Values estimated by a neural network (not simulated directly):

ML-r²SCAN+U+rVV10 predicts that V(AsO4)F (P-1) has a hole mass of 9.2 m_e.
ML-r²SCAN+U gives FePb2Zn3Cr2O12 (I41/acd) a predicted band gap of 0.43 eV.
ML-r²SCAN with HSE06 band edges predicts that a Cl substitutional on O (Cl_O) in ordered In0.25Ga1.75O3 (P-1) (remark: further charges may be stable) has a transition level above valence band (0/-1) of 4.05 eV.
ML-r2SCAN meta-GGA predicts that a dilute Zr impurity in Au has a heat of solution from its element of -1.84 eV.
ML-r²SCAN+rVV10 predicts that the Ga(010)/ML GaTe junction has a unrelaxed work of separation of 0.41 J/m².
ML-r²SCAN+rVV10 predicts that amorphous B2O3-Y2O3-P2O5 (molar ratio 74:14:12) (remark: a learned potential made the glass) has a density of 2.61 g/cm³.
ML-r²SCAN+rVV10 with HSE06 band edges predicts that a C substitutional on Sb (C_Sb) in SbI3 (R-3) (remark: further charges may be stable) has a transition level above valence band (0/-1) of 0.80 eV.
ML-r2SCAN meta-GGA predicts that the (100) surface of PbTe2 (Pa-3) has an ionization potential of 4.43 eV.
ML-r²SCAN+rVV10 predicts that monolayer TiS3 on VN(100) has a unrelaxed work of separation of 0.79 J/m².
ML-r²SCAN+rVV10 predicts that Cu3Au(111) on an orthorhombic perovskite-type YAlO3(001) substrate (remark: this method failed a lab check) has a work of separation of 1.16 J/m².
ML-r²SCAN+rVV10 predicts that I4/mmm NbGa3(112) on R-3m B6As(01-12) (remark: this method failed a lab check) has a work of separation of 2.73 J/m².
ML-r2SCAN meta-GGA predicts that BiCuIn4Se8 (R3m) has a formation energy of -0.56 eV/atom.